Estimated by a model fitted to DFT

[surrogate hybrid DFT (HSE06)] 4H-silicon carbide, (Te_Si + Mg_Si) complex: pairing energy (positive if bound) for (Mg_Si–Te_Si)× formed from Mg_Si′′ + Te_Si•• = 1.83 eV
[estimated hybrid DFT (HSE06)] monoclinic hafnium oxide (space group P2_1/c), (Mn_i + P_Hf) complex: pairing energy (positive if bound) for (P_Hf–Mn_i)′ formed from P_Hf′ + Mn_i× = 1.61 eV